Surrogate-model predictions

{"formula": "2H-Se2W", "case": "tungsten-site vacancy paired with a barium substitutional on tungsten", "xc": "ML-estimated HSE06", "remark": "shallow levels aren't counted", "(-/2-) CTL above the VBM [eV]": 0.98}
{"formula": "zinc-blende GeSi", "sg": "F-43m", "case": "germanium self-interstitial paired with a silicon-site vacancy, atomically ordered alloy", "xc": "ML-HSE06", "remark": "shallow levels aren't counted", "acceptor ionization energy (0/-) [eV]": 0.77}
{"formula": "hafnium zirconium oxide (HfZrO4)", "sg": "Pc", "case": "gallium substitutional on hafnium paired with a boron substitutional on zirconium, atomically ordered alloy", "xc": "ML-predicted HSE06", "remark": "shallow levels aren't counted", "(2-/4-) CTL above the VBM [eV]": 5.24}
{"formula": "wurtzite BeO", "case": "beryllium self-interstitial paired with a zinc substitutional on beryllium", "xc": "ML-predicted HSE06", "remark": "shallow levels aren't counted", "(2-/4-) CTL above the VBM [eV]": 9.45}
{"formula": "alpha-Al2O3", "case": "interstitial nickel paired with a bromine substitutional on oxygen", "xc": "ML-estimated HSE06", "remark": "shallow levels aren't counted", "(+/0) CTL above the VBM [eV]": 7.06}
{"formula": "monoclinic HfO2", "case": "interstitial lithium paired with interstitial copper", "xc": "ML-predicted HSE06", "remark": "shallow levels aren't counted", "(2+/0) CTL above the VBM [eV]": 4.52}
{"formula": "monoclinic O2Zr", "case": "titanium substitutional on zirconium paired with a tantalum substitutional on zirconium", "xc": "surrogate HSE06", "remark": "shallow levels aren't counted", "(-/2-) CTL above the VBM [eV]": 5.14}
{"formula": "4H-CSi", "case": "interstitial vanadium paired with a phosphorus substitutional on carbon", "xc": "ML-predicted HSE06", "remark": "shallow levels aren't counted", "(2+/+) CTL above the VBM [eV]": 1.85}